The numbers that follow are not calculations or measurements: all are machine-learned estimates of what the specified method would give. Some random noise has been added.

Property: segregation energy (best interface site versus semiconductor bulk, negative values favour pile-up); system: hafnium at an interstitial site at the interface between ScNi2Ga and Si(111) (remark: an idealized interface); surrogate r2SCAN value: about -2.95 eV.
In this work, the segregation energy (minimum dopant energy over interface sites minus its energy within the semiconductor) for an interface between RhGe and Ge(001) containing an interstitial nitrogen atom (remark: an idealized interface) at the surrogate r2SCAN level is -2.34 eV.
For the aluminum interstitial at the interface between TaB2 and Si(110) (remark: an idealized interface), surrogate r2SCAN gives the best-site segregation energy (interface minus semiconductor interior) as about -2.36 eV.
The surrogate HSE06 result for the binding energy Eb (neutral pair from neutral constituents, > 0 is attractive) of the F(Ge)-Al(i) associate in zinc-blende Si0.5Ge0.5 (F-43m, ordered alloy) is about 4.5 eV.
According to surrogate r2SCAN, the best-site segregation energy for interstitial aluminum at the interface of Si(001) with an overlayer of Pd2As (remark: an idealized interface) equals -2.4 eV.
At the surrogate HSE06 level, the binding energy Eb for neutral pair from neutral constituents (energy cost of separating the pair) for the complex formed by a chlorine interstitial and a titanium atom occupying a boron lattice site in zinc-blende BN is 4.3 eV.
Based on surrogate HSE06, the binding energy (positive if they attract) (between neutral defects) for interstitial Fe next to interstitial Na in HfSiO4 (I41/amd) is estimated at 0.48 eV.
For TiN(001) on rock salt-type HfC(001) with 9.3 chlorine atoms per square nanometre trapped beneath the film (remark: not checked against measurements), the relaxed work of adhesion at the surrogate r2SCAN level of theory is about 0.7 J m⁻².
For a layer of Co(0001) on a substrate of molybdenum disilicide-type MoSi2(001) with nitrogen at 3.3 atoms per nm² sandwiched between them (remark: not checked against measurements), the surrogate r2SCAN work of separation (relaxed, with the impurity staying on whichever surface gives the lower energy) is 3.6 J m⁻².
For the pairing energy (isolated neutral defects minus neutral pair, positive if bound) of the 1NN complex of bromine on the Se sublattice with the platinum-on-Mo substitution in MoSe2 monolayer, surrogate HSE06 yields about 2.14 eV.
This section concerns W on Zn's site next to interstitial S in zinc-blende ZnSe (F-43m), whose binding energy (positive if they attract) (between neutral defects) in surrogate HSE06 is about 3.1 eV.
Modelling the CuZn(110)/ζ-Fe2N-type Mo2C(111) interface with phosphorus at 2/3 monolayer coverage (remark: not checked against measurements) with surrogate r2SCAN, one finds that the interfacial work of separation is 1.3 J m⁻².
In the surrogate r2SCAN description of a single oxygen interstitial at the Si(110) face beneath a layer of Ti3Pt5 (remark: an idealized interface), the energy of segregation (dopant at the optimal interface site minus dopant in the semiconductor) is -0.3 eV.
For a system consisting of a Pt–Hf defect pair (Pt(Ge)–Hf(i)) in diamond-cubic Ge (#227), the surrogate HSE06 binding energy (positive if they attract) (between neutral defects) is 1.99 eV.
Applied to an interstitial iron atom bound to a complex of one vacancy and three As on adjoining lattice sites in elemental silicon, surrogate HSE06 gives the sequential binding energy (energy with which the preformed neutral cluster holds one further neutral interstitial) as about 2.8 eV.
The binding energy (positive if they attract) (between neutral defects) that surrogate HSE06 assigns to the complex formed by substitutional carbon on the oxygen site and substitutional hafnium on the zirconium site in zircon (ZrSiO4) is about -0.12 eV.
Q: What is the surrogate r2SCAN interfacial work of separation for W(110) on X2 oxyorthosilicate-type Y2SiO5(-111) with an amount of chromium equivalent to 0.73 ML where the two meet (remark: not checked against measurements)? A: 1.9 J m⁻².
